# ML estimates for real and hypothetical materials (not simulated directly)

We ran ML-r²SCAN and r²SCAN+rVV10 on Rb₂GeSe₃ (No. 2) and found that its electronic permittivity is 4.01.
When VMg₃O₄ (No. 194) is calculated with ML-r2SCAN, the electronic permittivity is 3.88.